At the ML-r2SCAN+rVV10 with HSE06 band edges level, Ga(010) on paratellurite-type TeO2(100) shows an E_c − E_F at the interface of 1.70 eV. According to ML-r2SCAN on a learned potential's paths, vacancy-mediated O self-diffusion in barium hexagallate (BaGa12O19) (ion charge: -2, path: the easiest) has a migration energy of 1.26 eV. At the ML-r2SCAN+rVV10 level, orthorhombic CsWOF6 (No. 25) (temperature: 300 K) shows a lattice thermal conductivity κ_pure of isotopically pure material of 0.52 W/(m·K). At the ML-r²SCAN level, the dilute limit of Ti doping in body-centered tetragonal indium metal shows an enthalpy of solution from the pure element of 0.28 eV. At the ML-r²SCAN level, triclinic TiSnWO7 (No. 2) (remark: without LO-TO splitting) shows a maximum zone-center phonon frequency (no LO-TO splitting) of 920 cm⁻¹. At the ML-r²SCAN level, the cubic EuRh2 (1 1 1) surface (No. 225) shows a *H2O adsorption energy ΔE from r2SCAN of -0.84 eV. According to ML-HSE06, orthorhombic CsNaTh2Ag2Se6 (No. 60) has an estimated E_g of 2.47 eV. According to ML-HSE06 + spin-orbit coupling, the GaAs–In0.8125Ga0.1875As0.4375P0.5625 heterointerface, (001) orientation, at the in-plane lattice constant of InP (remark: this method failed a lab check) has an E_v(first layer) - E_v(second layer) of 0.37 eV. According to ML-HSE06, monoclinic Sr6H14F2MoN2O4 (No. 15) has an estimated E_g of 2.59 eV. According to ML-r2SCAN+rVV10, the orthorhombic CdGeSe2 (1 1 0) surface (No. 26) has an ionization potential (IP) of 5.35 eV. At the ML-r²SCAN level, trigonal HfZr3As4 (No. 156) shows an enthalpy of formation of -1.29 eV per atom. According to ML-r²SCAN, tetragonal Zr2V5Ir6Pt3 (No. 139) has an enthalpy of formation of -0.72 eV per atom. At the ML-r2SCAN+rVV10 level, orthorhombic Ba4Ag8Ge3IrSe12O4 (No. 59) shows a free-carrier plasma frequency of 0.99 eV. At the ML-r²SCAN level, a neutral O vacancy in MgCo2O4 (P4122) (O-rich) shows an energy of formation of 3.70 eV. According to ML-r²SCAN, the cubic ScCoRhGa (3 1 1) surface (No. 216) has a surface formation energy of 1.95 J m⁻². According to ML-r2SCAN with HSE06 band edges, the C(P) defect in cubic Ga3AlP4 (No. 215) (defect formation energy minimized over growth conditions) (remark: further charges may be stable) has a formation energy with the Fermi level at midgap of 1.21 eV. According to ML-r2SCAN+rVV10, Cu(001) on orthorhombic perovskite-type LaScO3(010) (remark: this method failed a lab check) has an ideal work of separation of 1.37 J m⁻². According to ML-r2SCAN+rVV10, orthorhombic C7F6N2O2S (No. 33) has an effective mass (holes) of 8.7 mₑ. According to ML-r²SCAN, hexagonal SrGeTeO6 (No. 188) has a κ_L (avg., isotopically pure, 300 K, r2SCAN-BTE) of 11.8 W/(m·K). According to ML-r2SCAN+U, tetragonal Cs4KTa3O12 (No. 87) has an enthalpy of formation of -2.41 eV per atom. At the ML-r2SCAN+rVV10 with HSE06 band edges level, the cubic KCl(100)/orthorhombic LaScO3(001) heterointerface shows an E_v(film) - E_v(substrate) of -1.67 eV. At the ML-RPBE level, the cubic Ir6SnSi (1 1 1) surface (No. 225) shows an E_ads(H) from RPBE of -0.50 eV. According to ML-HSE06 with spin-orbit coupling where it matters, averaged at 300 K, over all directions, LaYIn2Se4 (P2/m) (carriers: holes) has an average hole effective mass (HSE06) of 0.238 mₑ. At the ML-r²SCAN level, orthorhombic La3Cu3Al8 (No. 71) shows an estimated E_g of 0.00 eV. According to ML-r²SCAN, tetragonal Co3Ga2Al (No. 123) has a bulk modulus B_0 of 182 GPa. According to ML-r2SCAN+rVV10, triclinic Y2ScIn2FeN6 (No. 2) has a bulk modulus B_0 of 168 GPa. According to ML-r²SCAN, the hexagonal Rb3Rh2H9 (0001) surface (No. 194) has a surface formation energy of 0.17 J m⁻². According to ML-HSE06 + spin-orbit coupling, the InxAl1−xAs (x = 0.625)–In0.625Al0.125Ga0.25P heterointerface, (001) orientation, at the in-plane lattice constant of GaAs (remark: this method failed a lab check) has an E_v(first layer) - E_v(second layer) of 0.53 eV. At the ML-HSE06 level, hexagonal ZnInF3 (No. 194) shows an optical permittivity ε_opt of 3.37. According to ML-r2SCANh, monoclinic NdSbS3 (No. 11) (remark: without LO-TO splitting) has a maximum zone-center phonon frequency (no LO-TO splitting) of 326 cm⁻¹. At the ML-HSE06 level, monoclinic K2Sr3Ca16Ni3 (No. 10) shows an estimated E_g of 0.00 eV. At the ML-r2SCAN+rVV10 level, cubic Na3ScBr6 (No. 225) shows a CBM effective mass of 9.0 mₑ.